At the ML-r2SCAN+rVV10 level, amorphous Al51Y23Si18Hf8 oxide (remark: a learned potential made the glass) shows a volumetric mass density of 4.13 g cm⁻³.

According to ML-DFT-r2SCAN, amorphous Ni78W14N8 (remark: a learned potential made the glass) has a volumetric mass density of 10.91 g cm⁻³.

According to ML-r2SCAN+rVV10, amorphous Hf43La29Ti19Si9 oxide (remark: a learned potential made the glass) has a volumetric mass density of 6.86 g cm⁻³.

At the ML-r2SCAN+rVV10 level, amorphous Si0.8Al0.2O1.405N0.33 (remark: a learned potential made the glass) shows a volumetric mass density of 2.52 g cm⁻³.

According to ML-r2SCAN+rVV10, amorphous Zr29As48Te23 (remark: a learned potential made the glass) has a volumetric mass density of 5.64 g cm⁻³.

According to ML-r2SCAN+rVV10, amorphous (ZnO)0.559(SnO2)0.237(In2O3)0.075(HfO2)0.129 (remark: a learned potential made the glass) has a volumetric mass density of 6.69 g cm⁻³.

At the ML-r2SCAN+rVV10 level, amorphous Al0.67Mg0.33O0.484N0.568 (remark: a learned potential made the glass) shows a volumetric mass density of 2.95 g cm⁻³.

According to ML-r2SCAN+rVV10, amorphous Ge12Si67Sb21 (remark: a learned potential made the glass) has a volumetric mass density of 4.21 g cm⁻³.

According to ML-r2SCAN+rVV10, amorphous Ga20Ge17S63 (remark: a learned potential made the glass) has a volumetric mass density of 3.11 g cm⁻³.

According to ML-r2SCAN+rVV10, amorphous (HfO2)0.681(TiO2)0.238(Nb2O5)0.081 (remark: a learned potential made the glass) has a volumetric mass density of 7.57 g cm⁻³.

At the ML-r2SCAN+rVV10 level, amorphous Al75Co19Ba6 oxide (remark: a learned potential made the glass) shows a volumetric mass density of 3.73 g cm⁻³.

According to ML-r2SCAN+rVV10, amorphous Si0.8Mg0.2O0.9N0.6 (remark: a learned potential made the glass) has a volumetric mass density of 2.76 g cm⁻³.